formula & space group & method & result \\
\hline
tetragonal Cs3Mg2I2Cl5 & I4/mmm, No. 139 & ML-r²SCAN+rVV10 & distance to the next valence band 0.002 eV \\
orthorhombic Sc2In6Sb13Pd18 & Cmmm, No. 65 & ML-r2SCAN & interband ε2 (0.5 eV) 86 \\
Zr3Al5 & Cmcm & ML-r2SCAN & interband ε2 (3 eV) 15.5 \\
HfZrSc2Ge8Au4 & P4mm & ML-r2SCAN & cohesive energy with spin-orbit coupling 4.45 eV/atom \\